# Learned estimates of DFT results for real and hypothetical materials (not first-principles results)

K4SnGeCl8F4 (space group #2)
functional: ML-hybrid DFT (HSE06)
estimated band gap: 4.43 eV

RbNiF3 (space group #221)
functional: ML-hybrid DFT (HSE06)
estimated band gap: 6.25 eV

YSnSe3 (space group #162)
functional: ML-hybrid DFT (HSE06)
estimated band gap: 1.15 eV

Ra8As7O22 (space group C2/m)
functional: ML-hybrid DFT (HSE06)
estimated band gap: 3.25 eV

Tl3HoGe2Te6 (space group R3m)
functional: ML-hybrid DFT (HSE06)
remark: 4f levels left out
estimated band gap: 0.67 eV

Al3Cu3TeSe2O3 (space group C2)
functional: ML-hybrid DFT (HSE06)
estimated band gap: 1.78 eV

NaBaPdH3 (space group P63/mmc)
functional: ML-hybrid DFT (HSE06)
estimated band gap: 2.12 eV

TlCdAsSe3 (space group #31)
functional: ML-hybrid DFT (HSE06)
estimated band gap: 1.96 eV

Mg4Cd4Te4Se3S (space group #24)
functional: ML-DD-r2SCANH with spin-orbit coupling
estimated band gap: 2.51 eV

LiAlCsH5 (space group I4mm)
functional: ML-hybrid DFT (HSE06)
estimated band gap: 3.80 eV

MgMo2O7 (space group P21/c)
functional: ML-hybrid DFT (HSE06)
estimated band gap: 5.16 eV

Ba3V10GeO18 (space group #193)
functional: ML-hybrid DFT (HSE06)
estimated band gap: 1.06 eV

K4Mg3Cl10 (space group P1)
functional: ML-hybrid DFT (HSE06)
estimated band gap: 6.31 eV

KLu3F10 (space group #186)
functional: ML-hybrid DFT (HSE06)
estimated band gap: 9.31 eV

NaTlW2O8 (space group #13)
functional: ML-DD-RSH-CAM with spin-orbit coupling
estimated band gap: 5.17 eV

CeNiSb2 (space group P21/m)
functional: ML-hybrid DFT (HSE06)
estimated band gap: 0.00 eV